Surrogate-model predictions for known or invented materials:

Zr₂FeS₄ (space group Cm), (100) surface by ML-r²SCAN -> tensile surface stress averaged over directions -0.07 N/m
CrScB₄ (space group Pbam), (100) surface by ML-r²SCAN -> tensile surface stress averaged over directions 1.08 N/m
SnP₃Pt (space group R3̄m), (011̄5) surface by ML-r²SCAN -> tensile surface stress averaged over directions 0.56 N/m
AgMg₃La₄ (space group P4/mmm), (100) surface by ML-r²SCAN -> tensile surface stress averaged over directions 0.71 N/m
Nd₄La₂Sr₃Se₁₂ (space group P2/c), (111) surface by ML-r2SCAN+rVV10 -> tensile surface stress averaged over directions 0.63 N/m
Sc9Ga3SbP (space group P4/mmm), (104) surface by ML-r²SCAN -> tensile surface stress averaged over directions 0.98 N/m
SrNi2(PO4)2 (space group P-1), (010) surface by ML-r2SCAN+U -> tensile surface stress averaged over directions 0.76 N/m
ZnPt₃Ta₄ (space group R3̄m), (0001) surface by ML-r²SCAN -> tensile surface stress averaged over directions 1.99 N/m
PdScSi (space group Pnma), (100) surface by ML-r²SCAN -> tensile surface stress averaged over directions -0.02 N/m
SrLaScTe4 (space group P2/m), (001) surface by ML-r2SCAN+rVV10 -> tensile surface stress averaged over directions -0.20 N/m
Ra2AlSbO6 (space group Fm-3m), (311) surface by ML-r²SCAN -> tensile surface stress averaged over directions 1.10 N/m
SrZr2As2O (space group P4/mmm), (001) surface by ML-r²SCAN -> tensile surface stress averaged over directions 0.37 N/m